Estimated by a model fitted to DFT

crystal  method  remark  ideal work of separation [J/m2]
Pm-3m VRh3(110) on Fm-3m Li2Se(111)  surrogate r2SCAN+rVV10  this method failed a lab check: work of separation  1.63
cubic Cu (110) deposited on cubic Nb (100)  surrogate r2SCAN+rVV10  -  3.81
monoclinic Cu6Sn5 (100) deposited on cubic Li (110)  surrogate r2SCAN+rVV10  -  1.76
P-6m2 NbN(10-12) on Fm-3m SnTe(100)  surrogate r2SCAN+rVV10  this method failed a lab check: work of separation  2.45
cubic Ti3InN (111) deposited on tetragonal Hf3Si2 (111)  surrogate r2SCAN+rVV10  -  3.63
cubic Nb3Au (111) deposited on tetragonal MoO2 (100)  surrogate r2SCAN+rVV10  -  3.07
C2/m Ga4GeO8(001) on I-42m Cu2CdSnTe4(103)  surrogate r2SCAN+rVV10  -  0.58
cubic SrMg (100) deposited on cubic MgSe2 (100)  surrogate r2SCAN+rVV10  this method failed a lab check: work of separation  3.32
hexagonal YSi2 (11-20) deposited on cubic LiTl (110)  surrogate r2SCAN+rVV10  -  1.06
rhombohedral AgScO2 (01-12) deposited on rhombohedral NaRhO2 (10-14)  surrogate r2SCAN+rVV10  -  2.01
rhombohedral In6WO12 (0001) deposited on rhombohedral TlBiTe2 (01-12)  surrogate r2SCAN+rVV10  -  0.58
tetragonal RuO2 (100) deposited on orthorhombic CaBr2 (010)  surrogate r2SCAN+rVV10  this method failed a lab check: work of separation  0.64
hexagonal AuSn (0001) deposited on trigonal SiTe2 (01-11)  surrogate r2SCAN+rVV10  -  1.12
P-62m Pd2Si(11-21) on Fd-3m HfMo2(111)  surrogate r2SCAN+rVV10  -  4.56
Pm-3m SrMg(100) on R3m GeTe(11-20)  surrogate r2SCAN+rVV10  this method failed a lab check: work of separation  1.51
orthorhombic Y3Ge5 (010) deposited on hexagonal Re (10-10)  surrogate r2SCAN+rVV10  -  3.2
tetragonal Nb3Si (100) deposited on orthorhombic Cd2GeAs4 (001)  surrogate r2SCAN+rVV10  this method failed a lab check: work of separation  2.46
cubic Au (110) deposited on rhombohedral Ni3C (01-12)  surrogate r2SCAN+rVV10  -  3.24
P-62m Pt2Ge(10-10) on P4/nmm InBi(001)  surrogate r2SCAN+rVV10  -  1.7
hexagonal MoC (11-20) deposited on cubic RuAl (110)  surrogate r2SCAN+rVV10  -  4.23
Pm-3m ZrRh3(110) on I-42d CuInSe2(110)  surrogate r2SCAN+rVV10  this method failed a lab check: work of separation  2.57
BaF2 (110) with a Pt (001) overlayer  surrogate r2SCAN+rVV10  this method failed a lab check: a work of adhesion's change between two substrates  0.54
cubic TbAs (100) deposited on cubic Ge (111)  surrogate r2SCAN+rVV10  this method failed a lab check: work of separation  1.1
cubic FeCo (110) deposited on trigonal Co2AlSi2 (01-11)  surrogate r2SCAN+rVV10  -  3.96
W (110) [Im-3m] deposited on hexagonal Tc (10-11)  surrogate r2SCAN+rVV10  -  5.96
rhombohedral ZnGeO3 (0001) deposited on hexagonal MgMoN2 (0001)  surrogate r2SCAN+rVV10  -  2.45
hexagonal Ru (10-11) deposited on cubic ThTe (111)  surrogate r2SCAN+rVV10  -  3.8
monoclinic MgV2O6 (10-1) deposited on hexagonal SrAgP (10-10)  surrogate r2SCAN+rVV10  -  0.54
rhombohedral Ni3Se2 (10-11) deposited on hexagonal Zr2InN (0001)  surrogate r2SCAN+rVV10  -  3.47
cubic YRh2 (110) deposited on orthorhombic RuSb2 (110)  surrogate r2SCAN+rVV10  this method failed a lab check: work of separation  2.74
hexagonal FeSn (20-21) deposited on hexagonal Ti2AlN (0001)  surrogate r2SCAN+rVV10  -  3.61
hexagonal YbSi2 (11-21) deposited on rhombohedral MoS2 (0001)  surrogate r2SCAN+rVV10  this method failed a lab check: work of separation  0.89